Crystal, Space group, Theory, Estimated VBM–CBM gap [eV]
NaSr3Rh2O6, P2/c, ML-r2SCAN, 0.0
monoclinic Cd2TiSn2O8 (cadmium titanium tin oxide), No. 12, ML-r2SCAN, 2.4